According to ML-HSE, Al2Bi3Rh3O12 in P2_1/c, no. 14 has a predicted electronic band gap of 2.33 eV. According to ML-HSE, VH4WIN2Cl9 in P1, no. 1 has a predicted electronic band gap of 2.00 eV. According to ML-HSE, Li3VBi2Se4S3 in I-42m, no. 121 has a predicted electronic band gap of 1.28 eV. At the ML-HSE06+D3 level, Ca3TlCl6 in P6_3/mmc, no. 194 shows a predicted electronic band gap of 0.57 eV. According to ML-HSE, CaY2Te4 in Cmcm, no. 63 has a predicted electronic band gap of 1.01 eV. At the ML-HSE level, Cs2Pa2US6 in C2/m, no. 12 shows a predicted electronic band gap of 0.18 eV. According to ML-HSEsol, InNaCl2 in R-3m, no. 166 has a predicted electronic band gap of 3.01 eV. According to ML-HSE, SrYb2O4 in Pnma, no. 62 has a predicted electronic band gap of 4.56 eV. According to ML-HSE, OsSe2Br12 in P-1, no. 2 has a predicted electronic band gap of 1.24 eV. According to ML-HSE, C18H16Br2N4 in P2_1/c, no. 14 has a predicted electronic band gap of 3.57 eV. According to ML-HSE, Mn2Nb3CrSnN3 in R3m has a predicted electronic band gap of 0.00 eV. At the ML-HSE level, S4Pd2UTe8 in I-4, no. 82 shows a predicted electronic band gap of 0.12 eV. According to ML-HSE, Ca6Bi2S9 in Cmcm, no. 63 has a predicted electronic band gap of 2.01 eV. According to ML-HSE, C10H6Br4Cl2CuN2 in C2/c, no. 15 has a predicted electronic band gap of 3.07 eV. At the ML model of an optimally tuned hybrid with spin-orbit coupling level, Th3Cu4Ni2O12 in I4_1/a, no. 88 shows a predicted electronic band gap of 2.84 eV. At the ML-HSE level, GeS in R3m, no. 160 shows a predicted electronic band gap of 0.76 eV. At the ML-HSE level, Cs4NbGeF10 in P2_1/m, no. 11 shows a predicted electronic band gap of 2.54 eV. According to ML-HSE, CsNa2InF6 in Pbcm has a predicted electronic band gap of 7.29 eV. According to ML-HSE, KYb(NH2)4 in C2/c, no. 15 has a predicted electronic band gap of 3.77 eV. According to ML-HSE, Zn(HSP3)2·2H2O in P2_1/c, no. 14 has a predicted electronic band gap of 3.84 eV. At the ML-HSE level, Sr3Te2O7 in P2/c, no. 13 shows a predicted electronic band gap of 3.51 eV. According to ML-HSE, MnZr35C36 in P3m1, no. 156 has a predicted electronic band gap of 0.00 eV. According to ML-HSE, Y2Ag3Sb3 in P4/mmm, no. 123 has a predicted electronic band gap of 0.00 eV. According to ML-HSE, ordered Hf0.25Ti0.75Si in Pm, no. 6 has a predicted electronic band gap of 0.00 eV. At the ML model of an optimally tuned hybrid with spin-orbit coupling level, Cd3Si4NiBi3S13 in I4mm, no. 107 shows a predicted electronic band gap of 1.68 eV. At the ML-HSE level, Ca2In2O5 in P2_1/m, no. 11 shows a predicted electronic band gap of 3.09 eV. According to ML-HSE, Li3NpPu2S6 in C2/m, no. 12 has a predicted electronic band gap of 1.53 eV. At the ML-HSE level, Ca4Y6O12Te in I-43m shows a predicted electronic band gap of 4.05 eV. According to ML-HSE, Sr3PrAgPbCl12 in P-1 (remark: 4f levels left out) has a predicted electronic band gap of 4.73 eV. According to an ML model of an optimally tuned hybrid with spin-orbit coupling, Ca2MgTe3 in P2/m, no. 10 has a predicted electronic band gap of 2.69 eV. At the ML-HSE level, Rb2ZrO3 in R-3m, no. 166 shows a predicted electronic band gap of 4.98 eV. According to ML-HSE, Zn2ZrMo4N8 in P2/c has a predicted electronic band gap of 0.79 eV.